Estimates for ideal, clean interfaces

| Crystal | Functional | Work of separation [J m⁻²] |
|---|---|---|
| NiGe(011)/LaCd(110) junction | estimated r2SCAN+rVV10 | 2.74 |